Approximate values: calculated results with some random noise added.

Going by approximate HSE06+SOC, the electron injection barrier shift for B for Ge in plane 1 (site 5, with 4 Ti and 2 Ge as neighbours) at a contact of amorphous Ti0.50(Si,Ge)0.50 on Si0.5Ge0.5, wide sample 9 should be 0.14 eV.
[approximate DFT (r2SCAN)] The partition energy in In0.5Ga0.5As relative to InP for beryllium sitting on gallium or indium sites where the In0.5Ga0.5As layer meets the underlying InP(001) (1.43·10¹⁴ at./cm²) is about -0.27 eV.
For the segregation energy from bulk Si0.5Ge0.5 for Si0.5Ge0.5 on Ge(001) with a substitutional Al impurity (Ge or Si site) at the interface (1.55·10¹⁴ at./cm²) (remark: the alloy is an ordered stand-in), the approximate hybrid DFT (HSE06) value is -0.16 eV.
Estimated Wad (unrelaxed) for ML HfS2 contacted by Pb(100) (approximate r²SCAN+rVV10): 0.16 J/m².
For Bi in place of Ge or Si at the interface of Si on Si0.75Ge0.25(001) (0.83×10¹⁴ per cm²) (remark: the alloy is an ordered stand-in), approximate DFT (r2SCAN) gives the segregation energy from bulk Si0.75Ge0.25 as about 0.0 eV.
In approximate hybrid DFT (HSE06), the max. ETS over solute jumps associated with Sn migration by the vacancy mechanism in GeO2 (P42/mnm, rutile, on Ge's site, paired with a vacancy of Ge, charge -4) is about 2.91 eV.
When the Si/Si0.75Ge0.25(001) heterojunction with Li incorporated interstitially at the interface (1.66·10¹⁴ at./cm²) (remark: the alloy is an ordered stand-in) is treated with approximate DFT (r2SCAN), the energy of an interstitial in Si away from the interface, relative to the main interface site is 0.04 eV.
The approximate HSE06+SOC data give the electron injection barrier shift for Se for Si in plane 4 (site 2, with 2 Ge and 2 Si as neighbours) at a contact of amorphous Ti0.50(Si,Ge)0.50 on Si0.5Ge0.5, sample 13 as -0.82 eV.
For a system consisting of crystalline WC on HfO2, interfacial oxygen 7 nm⁻² (remark: a learned potential made the glass), the approximate DFT (r2SCAN) W_sep (unrelaxed) is about 2.8 J/m².
Checked the approximate hybrid DFT (HSE06) binding energy of the complex for neutral defects (positive means attraction) for Mg on Si's site next to a vacancy of O in alpha-quartz SiO2 (P3221) (remark: the host may rearrange around Mg_Si(0)) and got 5.73 eV.
Entry for interstitial tungsten diffusion in cubic gallium monoarsenide (F-43m, #216, zinc-blende, charge state +2, unpaired electrons: 2) (remark: The search reached its limit of time before it had tried every likely hop, so a lower path is likelier than usual; If the spin changes on the way, to 4 unpaired electrons, the barrier in r2SCAN could be as low as 1.17 eV; If the spin changes on the way, to 4 unpaired electrons, the barrier in HSE06 could be as low as 1.24 eV): approximate DFT (r2SCAN) 3D migration energy barrier Em = about 1.97 eV.
Based on approximate DFT (r2SCAN), the free energy of grain boundary segregation for the Cr impurity in Ti at T = 450 K is estimated at -0.30 eV.
Applied to interstitial palladium diffusion in monoclinic aluminum(III) oxide (C2/m, #12, θ-phase, charge state 0), approximate DFT (r2SCAN) gives the migration barrier along [0 1 0] as about 0.04 eV.
The entry for a ZnO/Mg0.3125Zn0.6875O heterostructure on GaN(10−10) records the approximate HSE06+SOC conduction band offset (second layer relative to the first layer) as 0.45 eV.
For Tl in place of Ge or Si at the interface of Si0.5Ge0.5 on Ge(001) (1.55×10¹⁴ per cm²) (remark: the alloy is an ordered stand-in), approximate DFT (r2SCAN) gives the segregation energy from bulk Si0.5Ge0.5 as -0.1 eV.
Modelling the complex formed by a hydrogen interstitial and sulfur replacing arsenic in CuAu-I ordered GaInAs2 (P-4m2, #115, ordered mixed crystal) with approximate hybrid DFT (HSE06), one finds that the binding energy of the complex for Fermi level at the valence band maximum (positive means attraction) is 0.03 eV.
For a Σ13(510) boundary in molybdenum decorated with oxygen at interstitial void 1, the approximate r²SCAN (Ansatz, on a learned potential's structure, mesh ang: 32) E_seg per defect is about -2.20 eV.
The approximate hybrid DFT (HSE06) data give the 3D migration energy barrier Em for interstitial copper diffusion in cubic gallium monoarsenide (F-43m, #216, zinc-blende, charge state +1) as about 0.4 eV.
